compound  symmetry  functional  result
BiCaRaTeS6  P-3m1  ML-r²SCAN  formation energy E_f calculated with spin–orbit coupling (SOC) -0.97 eV/atom
P63/mmc Zr(0001) on Fm-3m BaS(100)  -  ML-r²SCAN+rVV10  interface dipole (ID) 2.50 eV
Hf3Sc4O12  P1  ML-r²SCAN  splitting between the lowest and second-lowest conduction bands 0.05 eV
Zn2BeMg2Se5  I-4m2  ML-r²SCAN+rVV10  F_vib including zero-point energy at 600 K -140 meV per atom